Crystal, Theory, Remark, Electron barrier [eV]
ZrNCl monolayer contacted by Ti(0001), ML-r²SCAN+rVV10 with HSE06 band edges, this method failed a lab check, -0.23
WSSe monolayer (Se side down) contacted by Ta(110), ML-r²SCAN+rVV10 with HSE06 band edges, this method failed a lab check, 0.94
GaTe monolayer contacted by Sb(01-12), ML-r²SCAN+rVV10 with HSE06 band edges, this method failed a lab check, 0.65
PtS2 monolayer contacted by Ir(100), ML-r²SCAN+rVV10 with HSE06 band edges, this method failed a lab check, 1.27